crystal; theory; VBO (InSb relative to ZnTe) [eV]
F-43m InSb(100) on F-43m ZnTe(111)B; ML-r2SCAN+rVV10 with HSE06 band edges; 0.57